Surrogate-model predictions for possibly hypothetical materials (not first-principles results)

With ML-DFT (r2SCAN), we obtain for Al7Ag2La3 (R-3m) a max. plasma freq. of 3.62 eV.
With ML-DFT (r2SCAN), we obtain for ordered AuNi2In0.5Ga1.5 (P-4m2) a max. plasma freq. of 6.06 eV.
With ML-DFT (r2SCAN), we obtain for Mg3Sc2Ge3Ir2 (P3m1) a max. plasma freq. of 4.25 eV.
With ML-DFT (r2SCAN), we obtain for BaRuGe2 (P21/m) a max. plasma freq. of 3.75 eV.